To the reader: each result here is what a machine-learned model estimates the named functional would give, not a calculation or measurement. Some random noise has been added.

Estimated HSE predicts the binding energy of the complex (isolated defects minus complex) for neutral pair from neutral constituents for the Zn_i–V_Cd complex in zinc-blende CdTe (F-43m, No. 216) to be 3.3 eV.
The short answer is that the estimated r²SCAN segregation energy for an interface between Na and SiGe(001) containing substitutional Zn on the Si site (remark: an idealized interface) is -0.7 eV.
At the estimated r²SCAN+rVV10 level, the interfacial work of separation for the interface between NiAl(110) and Hf-terminated orthorhombic perovskite-type SrHfO$_{3}$(101) containing C at a coverage of 3/4 ML (remark: this method failed a lab check: a work of adhesion's change between two substrates) is about 0.39 J m⁻².
If estimated HSE is used for the N-Ta pair (N_Si–Ta_i) in zinc-blende SiGe (F-43m, cubic, ordered alloy phase), the resulting binding energy (positive if they attract) (between neutral defects) is 2.4 eV.
Here the dopant segregation energy for amorphous Y$_{2}$O$_{3}$ on Si(001) with one Ag atom in an interstitial position at the interface (remark: an idealized interface; a learned potential made the glass) is given by estimated r²SCAN as about -1.56 eV.
For a Se–Ag defect pair (Se_Si–Ag_Ge) in zincblende Si0.5Ge0.5 (an ordered alloy), the estimated HSE binding energy of the complex for neutral defects (isolated defects minus complex) is about 2.8 eV.
The short answer is that the estimated r²SCAN relaxed work of separation (cost per unit area of detaching the film, with the impurity on the more favourable face) for the V(110)/V-terminated cubic perovskite-type SrVO$_{3}$(001) stack with 10.3 atoms/nm² of Ti between the layers (remark: not checked against measurements) is 3.90 J m⁻².
Applied to Al on Ce's site next to Ni on Ce's site in ceria (CeO2) (Fm-3m), estimated HSE gives the complex binding energy (neutral pair from neutral constituents, positive means attraction) as 0.67 eV.
Estimated interstitial trapping energy for a single Zr interstitial bound to a cluster of one C substituted next to a vacancy in Ge (remark: all defects neutral) (estimated HSE): 4.5 eV.
Our estimated r²SCAN estimate of the segregation energy (energy change on moving the dopant from inside the semiconductor to its most stable interface site) for interstitial Sc at the interface of NiSi on Ge(001) (remark: an idealized interface) is -2.26 eV.
In the case of the complex formed by zirconium incorporated on the zinc sublattice and antimony incorporated on the selenium sublattice (ZrZn–SbSe) in zincblende ZnSe (F4̄3m), the binding energy (positive if they attract) (between neutral defects) from estimated HSE is about 2.72 eV.
